Output of a DFT surrogate for real and hypothetical materials (not simulated directly):

| crystal | symmetry | case | theory | remark | result |
|---|---|---|---|---|---|
| InAl3P4 | P-43m | Al and In on each other's sites, charge: 0 | ML-r2SCAN | - | antisite pair formation energy (nearby sites) -0.10 eV |
| Sn(101) contact to phosphorene monolayer | - | - | ML-r²SCAN+rVV10 with HSE06 band edges | this method failed a lab check | E_c − E_F at the interface 0.46 eV |
| Cu4WZr3Si4 | P-3m1 | (10-14) slab | ML-r2SCAN | - | surface energy per unit area 1.97 J/m^2 |
| Al3Si | Pm-3n | - | ML-r2SCAN | - | bulk modulus 85 GPa |
| amorphous GaSeS (atomic ratio Ga:Se:S = 39:30:31) | - | - | ML-r²SCAN+rVV10 | a learned potential made the glass | density ρ 4.09 g cm⁻³ |
| Cs2NaYF6 | Fm-3m | - | ML-HSE06 | - | high-frequency dielectric constant ε_∞ 2.16 |
| amorphous Al44Hf25Mg25Si6 oxynitride with 8% N | - | - | ML-r2SCAN | a learned potential made the glass | low-frequency dielectric constant 11.6 |
| ZnO(11-20)/InN(0001)B, fit 2 | - | - | ML-r²SCAN+rVV10 with HSE06 band edges | - | VBO (film relative to the substrate) -0.72 eV |